Surrogate-model predictions

| Crystal | Symmetry | Case | Method | Result |
|---|---|---|---|---|
| CuAu-I ordered In0.5Ga0.5As | - | P_In–V_In center, an ordered alloy | ML-HSE06 | binding energy for P_In^{2+} + V_In^{2-} ⇌ (P_In-V_In)^{0} (positive if bound) 1.28 eV |
| zinc-blende InP | F-43m | Cd–vacancy pair moving on the In sublattice, q = -4 | estimated r2SCAN | migration barrier 1.77 eV |